Machine-learning estimates for known or invented materials:

[ML-r²SCAN+rVV10] Cmcm TiSi2 (010) on top of P6_3/m Sr3GaN3 (0001) (remark: this method failed a lab check): W_sep = 2.04 J m⁻²